Estimates from a network trained on simulations for known or invented materials (not calculations).

Calculations on the (131) face of orthorhombic KI₇ (Cmcm) with ML-r²SCAN+rVV10 yield a VBM depth below vacuum of 6.01 eV.
Calculations on the (113) face of monoclinic AgSn₂Sc₂InO₆ (C2/m) with ML-r2SCAN yield a VBM depth below vacuum of 4.56 eV.
With ML-r2SCAN, we obtain for the (100) face of orthorhombic AgZnPS₄ (Pna2₁) a VBM depth below vacuum of 6.19 eV.
Calculations on the (201̄) face of monoclinic Ni₃ZrO₅ (Cm) with ML-r²SCAN+U yield a VBM depth below vacuum of 5.58 eV.